Estimated by a model fitted to DFT

With surrogate HSE06, we obtain for migration of interstitial As in SiC (space group F-43m) (3C, charge -1) a migration energy of 1.85 eV.